Estimates for ideal, clean interfaces

compound  functional  remark  work of separation [J/m²]
CoB(001) [Pnma] grown on Na2Te(111) [Fm-3m]  surrogate r2SCAN+rVV10  this method failed a lab check: work of separation  0.84
V(111) [Im-3m] grown on LaSeF(0001) [P6_3/mmc]  surrogate r2SCAN+rVV10  this method failed a lab check: work of separation  1.44